A fitted model's guesses for real and hypothetical materials:

Zr(10-11) on a ZnAs(010) substrate was studied in ML-r2SCAN+rVV10 with HSE06 band edges (remark: this method failed a lab check), where its Schottky barrier to the conduction band equals 0.66 eV.